Surrogate-model predictions

- wurtzite GaN, interstitial Cu immediately neighbouring B occupying one Ga site: ML-estimated HSE06 charge-neutral pair binding energy 0.83 eV
- monoclinic HfO2 [P21/c], Mo on the Hf sublattice adjacent to an interstitial Ni atom: ML-estimated HSE06 complex binding energy, Mo_Hf(0) + Ni_i(+1) → Mo_Hf–Ni_i(+1) 0.4 eV
- germanium, S_Ge substitutional defect as a nearest neighbour of interstitial Li: ML-estimated HSE06 (remark: shallow levels aren't counted) +1/-1 thermodynamic level (from VBM) 0.73 eV
- rutile SnO2, -1 state of interstitial I atoms: ML-estimated HSE06 migration energy 0.86 eV
- Si2N2O [Cmc21], Cl_N substitutional defect paired with substitutional Se on the O site at nearest-neighbour distance: ML-estimated HSE06 (remark: shallow levels aren't counted) transition level below conduction band (0/-2) 0.96 eV
- α-quartz SiO2, Se_O bound to a nearest-neighbour O vacancy in charge state 0: surrogate r2SCAN rate-limiting migration barrier 4.89 eV
- TiO2 [P42/mnm], Co_int [+1], rutile: ML-predicted r2SCAN energy barrier for diffusion (excluding formation) 0.72 eV
- Al2O3 [R-3c], interstitial Lu diffusion, corundum, charge +3: surrogate r2SCAN energy barrier for diffusion (excluding formation) 4.06 eV
- SiGe, interstitially diffusing Pd [+2], ordered zinc-blende: estimated HSE06 energy barrier for diffusion (excluding formation) 0.71 eV
- Hf0.5Zr0.5O2 in hafnia's polar orthorhombic form, with Hf and Zr in alternate (001) planes, interstitial Ta atoms in charge state +2: ML-predicted r2SCAN migration enthalpy 2.19 eV
- AlN [P63mc], diffusing Co interstitials carrying total charge +3, wurtzite: surrogate r2SCAN migration enthalpy 2.77 eV
- diamond cubic Si, complex of hafnium in place of one silicon atom and a tellurium atom occupying a silicon site: surrogate HSE06 Fermi-level-dependent binding energy at the valence band's top 0.43 eV
- zinc-blende GaAs, nearest-neighbor pair of a Ga atom occupying an As site and Ba replacing a Ga atom: ML-estimated HSE06 complex binding energy for total charge +2 1.05 eV
- 4H-SiC, extra Mn atom between lattice sites and the V_C defect on neighbouring sites: surrogate HSE06 binding energy for E_F pinned at the conduction band's bottom 3.32 eV
- zinc-blende ZnS, Re on Zn's site next to Zr on Zn's site: ML-estimated HSE06 (remark: shallow levels aren't counted) transition level for +3/+2 relative to the VBM 1.51 eV
- monoclinic ZrO2, vacancy left by a missing O atom as a nearest neighbour of the Na interstitial: ML-HSE06 (remark: shallow levels aren't counted) transition level above valence band (+1/0) 4.6 eV